| Crystal | Method | Remark | Material density [g/cm3] |
|---|---|---|---|
| amorphous Ge26Sb25Te35S14 | ML-r²SCAN+rVV10 | a learned potential made the glass | 5.32 |